Estimates from a network trained on simulations for possibly hypothetical materials (not calculations).

We ran ML-r2SCAN on a (101̄0)-oriented ReBa₅Bi₃Sb₉ surface (P3̄, no. 147) and found that its surface energy γ is 0.36 J/m^2. When Li2GeO3 (C2/m) is calculated with ML-r2SCAN, the shear modulus is 87 GPa. We ran an ML model of a learned potential on glassy AsTeSe (atomic ratio As:Te:Se = 20:66:14) and found that its density ρ is 5.42 g/cm3. We ran ML-r2SCAN with HSE06 band edges on a Mg interstitial in LaCuMg₂S₄ (Cmcm, no. 63) (remark: further charges may be stable) and found that its (0/-) defect level above the top of the valence band is 2.24 eV.